Machine-learning estimates, not calculations

estimated r2SCAN+rVV10 gives pyrochlore La$_{2}$Sn$_{2}$O$_{7}$(100) covered by oP$_{10}$-CrB$_{4}$(101) (remark: this method failed a lab check: work of separation) a work of separation W$_{sep}$ of 1.7 J/m^2.
estimated r2SCAN+rVV10 predicts that hexagonal K$_{3}$Sb(10-10) covered by hexagonal LaGa$_{2}$(10-11) (remark: this method failed a lab check: work of separation) has a work of separation W$_{sep}$ of 0.7 J/m^2.
estimated r2SCAN+rVV10 predicts that rhombohedral RbHoSe$_{2}$(0001) covered by hexagonal NdGa$_{2}$(10-11) (remark: this method failed a lab check: work of separation) has a work of separation W$_{sep}$ of 0.3 J/m^2.
estimated r2SCAN+rVV10 gives rock-salt NaI(110) covered by hexagonal Ta$_{3}$AlC$_{2}$(0001) (remark: this method failed a lab check: work of separation) a work of separation W$_{sep}$ of 1 J/m^2.